Estimates for ideal, clean interfaces

Compound; Method; Remark; Result
cubic BaNbO₃(110)/tetragonal Sn(110) interface; surrogate r2SCAN+rVV10; -; ideal work of separation (W_sep) 1 J/m^2
CoAl(110) bonded to BaO-ended BaSnO₃(001) (cubic perovskite type); surrogate r2SCAN+rVV10; this method failed a lab check: a work of adhesion's change between two substrates; separation work 0.8 J/m^2